Approximate values from a learned model for possibly hypothetical materials

ML-HSE06 with spin–orbit coupling run on In0.3125Ga0.6875As0.1875Sb0.8125/InAs heterostructure on a (001) InAs substrate (remark: this method failed a lab check) finished: conduction-band offset (InAs minus In0.3125Ga0.6875As0.1875Sb0.8125) = -0.6 eV
ML-r2SCAN with HSE06 band edges run on Ba2GdPaO6 [Fm-3m, cubic], Cl incorporated on the O sublattice, under the most favorable growth conditions for the defect (remark: further charges may be stable) finished: energy of defect formation with the Fermi level at the gap centre = 0.8 eV
ML-r2SCAN+rVV10 run on double-layer ThTe2 (remark: this method failed a lab check) finished: W_sep = 0.26 J/m²
ML-HSE run on YIrF6 [R-3, rhombohedral], O incorporated on the F sublattice (remark: further charges may be stable) finished: trap level Et − Ev (0/-) = 2.1 eV
ML-r2SCAN+rVV10 run on LiIn16Ag3Rh10 [R-3] finished: shear modulus μ = 41 GPa
ML-r2SCAN+rVV10 with HSE06 band edges run on TiB(001) (Pnma)/HoAuSn(110) (F-43m) Schottky contact (remark: this method failed a lab check; 4f levels left out) finished: electron barrier height = 0.2 eV
ML-r²SCAN run on Ag2MgSiS4 [I-4, tetragonal], neutral vacant S site, sulfur chemical potential at its upper limit finished: formation energy = 2.8 eV
ML-r2SCAN+rVV10 run on RbTbSe2 [R-3m, rhombohedral] finished: conduction-band effective mass = 0.5 m_e
an ML model of a dielectric-dependent hybrid with spin–orbit coupling run on NaTaO3/La0.5Bi0.5AlO3 heterostructure on a (001) LaGaO3 substrate (remark: this method failed a lab check) finished: valence-band offset (NaTaO3 minus La0.5Bi0.5AlO3) = -0.5 eV
ML-r²SCAN run on Cs2K3Li3BaMgFe2As4S4 [P-1, triclinic], neutral vacant S site, sulfur chemical potential at its upper limit finished: formation energy = 4.5 eV
ML-r²SCAN run on amorphous SiO2/HfO2 with a mixed-oxide dipole layer (75% Sr, 25% Mg) (remark: a learned potential made the glass; this method failed a lab check; the HfO2 is largely crystalline) finished: ΔVt = -1.01 V
ML-r2SCAN with HSE06 band edges run on AgZn2AlS4 [I-42m], F on S's site, in the growth that favours it most (remark: further charges may be stable) finished: energy of defect formation with the Fermi level at the gap centre = 1.8 eV
ML-r2SCAN+rVV10 with HSE06 band edges run on VSe2/ML ZrSe2 contact (remark: this method failed a lab check) finished: electron barrier height = 0.4 eV
ML-r2SCAN+rVV10 run on hafnium silicon titanium oxide glass (Hf0.4Si0.31Ti0.29O2) (remark: a learned potential made the glass) finished: formation energy relative to the pure elements = -3.3 eV per atom
an ML model of the study of a defect (r2SCAN+rVV10, against HSE06's band edges, with one trapped carrier's self-interaction removed) run on C10H12ClCuNO4 [P-1, triclinic], vacant H site (remark: further charges may be stable) finished: ΔEf of the defect at midgap under optimal growth conditions for its formation = 1.5 eV
ML-r2SCAN with HSE06 band edges run on Ba3Ac2F12 [Pnnm, orthorhombic], native F interstitial, under the most favorable growth conditions for the defect (remark: further charges may be stable) finished: energy of defect formation with the Fermi level at the gap centre = -1.3 eV
ML-r2SCAN+rVV10 with HSE06 band edges run on ThCl4(100) (I41/amd)/GdGaO3(110) (Pnma) heterointerface (remark: 4f levels left out) finished: valence-band offset (ThCl4 minus GdGaO3) = 0.3 eV
ML-r²SCAN run on film of Ti3Cd on HfO2 (remark: a learned potential made the glass) finished: unrelaxed Wad = 2.9 J/m²
ML-r²SCAN run on Sc4Mg5In [C2/m], In and Mg on each other's sites, charge: 0 finished: E_f (close antisite pair) = 0.2 eV
ML-r²SCAN run on BaBeGe2N4 [Pc, monoclinic], neutral vacant N site, nitrogen chemical potential at its upper limit finished: formation energy = 2.5 eV
ML-r²SCAN run on CuZnSn [P63mc, hexagonal] finished: unscreened plasma frequency = 7.3 eV
ML-r2SCAN+rVV10 with HSE06 band edges run on NiAl(110) on KCl(001) (rock salt structure) finished: electron barrier height = 3.6 eV
ML-r2SCAN+rVV10 run on Sb3AlVS7 [P63, hexagonal] finished: estimated E_gap = 0.8 eV
ML-r2SCAN+U run on Pb3V2O9 [P21/m] finished: mh* = 4 m_e
ML-r2SCAN+rVV10 run on Pd(111) on N-ended Ta2N(0001) (ε-Fe2N structure) (remark: this method failed a lab check) finished: ideal work of separation = 2.3 J/m²
ML-r²SCAN run on LiRh2Ge [Fm-3m, cubic], (311)-oriented surface finished: specific surface energy = 1.9 J/m²
ML-r2SCAN with HSE06 band edges run on La3Sn7/6H-SiC(0001) (remark: this method failed a lab check) finished: electron barrier height = 1.0 eV
an ML model of a dielectric-dependent hybrid with spin–orbit coupling run on CaSnO3/Ca0.5Pb0.5SnO3 heterostructure on a (001) LaAl0.75Sc0.25O3 substrate (remark: this method failed a lab check) finished: valence-band offset (CaSnO3 minus Ca0.5Pb0.5SnO3) = -1.7 eV
ML-r²SCAN run on LiLuZnCd4S7 [R3m] finished: average lattice thermal conductivity κL at 300 K without isotope scattering (Boltzmann transport equation, r2SCAN) = 5 W m⁻¹ K⁻¹
ML-r²SCAN run on Zr2AcN [R-3m], (01-18) surface finished: E_vac − EF = 2.8 eV
ML-r2SCAN+rVV10 run on Ag2PuTeS2 [Cmc21, orthorhombic], (100)-oriented surface finished: specific surface energy = 0.4 J/m²
ML-r2SCAN+rVV10 run on GaN(11-20) (P63mc)/BaGeF6(11-20) (R-3m) (remark: this method failed a lab check) finished: ideal work of separation = 0.6 J/m²